Estimated by a model fitted to DFT

With ML-DFT-r2SCAN, we obtain for Ni_i migration in O2Zr (space group P42/nmc, #137) (tetragonal, neutral charge state) a migration barrier of 1.24 eV. With estimated DFT-HSE06, we obtain for the (Na_i–F_O) defect complex in alpha-quartz O2Si (remark: shallow levels aren't counted) a (0/2-) thermodynamic transition level above the valence band edge of 7.59 eV. Calculations on Se on As's site next to interstitial H in cubic BAs (space group F-43m) with ML-DFT-HSE06 (remark: shallow levels aren't counted) yield a (+/0) thermodynamic transition level above the valence band edge of 0.1 eV. Calculations on In on Ge's site next to Si on Ge's site in α-quartz GeO2 (space group P3121) with ML-predicted DFT-HSE06 yield an E_b for (In_Ge–Si_Ge) (q = 0) from In_Ge (q = 0) + Si_Ge (q = 0) (positive means attraction) of 0.31 eV.